# Values estimated by a neural network for possibly hypothetical materials

ML-r2SCAN run on monoclinic Na₂La₄(O₂)₅ in P2₁/c, (1 0 0) slab finished: VBM depth below vacuum = 4.24 eV
ML-r2SCAN run on W/6H-SiC(0001) Schottky junction finished: areal energy density of the interface = 2.50 J m-2
ML-r2SCAN run on KAu2VS4 in Ama2 finished: optical dielectric constant calculated with r2SCAN = 6.00
ML-r2SCAN run on monoclinic HfMg₁₀Pd₆O₂₄ in C2 finished: optical dielectric constant calculated with r2SCAN = 5.14
ML-r2SCAN run on cubic Ba₂Mg₃Ga₂ in Fd3̄m finished: intraband plasma frequency = 2.42 eV
ML-r2SCAN run on orthorhombic V₅GePd₂ in Pmm2, (0 0 1) slab finished: workfunction = 4.38 eV
ML-r²SCAN+rVV10 with HSE06 band edges run on orthorhombic SrCa₂SnTe₄ in Pmm2, Te on the Sn site (remark: further charges may be stable) finished: (+1/0) CTL above the VBM = 0.10 eV
ML-r²SCAN+rVV10 run on SiAsTeSe glass (atomic ratio Si:As:Te:Se = 11:55:11:23) (remark: a learned potential made the glass) finished: density (d) = 4.41 g/cc